crystal; space group; system; method; remark; result
Rb2BiCl5; P212121, orthorhombic; -; ML-r²SCAN shifted to the HSE06 gap; -; refractive index at 589 nm 1.89
SrNdAlO4; I4mm, tetragonal; -; ML-r²SCAN+rVV10; -; E-modulus 260 GPa
InAl3Sb4; P-43m, cubic; Sn on the In site, in the growth environment that most promotes this defect; ML-r²SCAN+rVV10 with HSE06 band edges; further charges may be stable; formation energy (charge -1, Fermi level at VBM) 2.50 eV
La4Sb17Se6; P-3m1, trigonal; -; ML-r²SCAN+rVV10; -; C11 82 GPa
Ba4Sr2YZn2Ag2Ir; P3m1, trigonal; -; ML-r²SCAN+rVV10; -; density of states at the Fermi level 0.70 per eV per atom
CoRh2F9; C2/m, monoclinic; -; ML-r²SCAN+U; -; C13 48 GPa
CaNi2N2; I4/mmm; -; ML-r2SCAN; -; width of the hyperbolic region 0.002 eV
NiYO3; R3; -; ML-r²SCAN+U and HSE06; -; maximum thickness-shear-mode (TSM) coupling coefficient k² 4.0 %
B6N; R-3m, rhombohedral; -; ML-r2SCAN; -; largest frequency gap in the phonon band structure 75 cm-1
cubic MgAu(110) on tetragonal CuAl2(110); -; -; ML-r²SCAN+rVV10; -; contact potential Vc -0.28 eV
Sc11Cu14AgGe7Rh; R3; -; ML-r2SCAN; -; imaginary part of the interband dielectric function at 1.5 eV 22.5
Lu3Sc6As2P15; C2/m; -; ML-r2SCAN; -; imaginary part of the interband dielectric function at 3 eV 14.5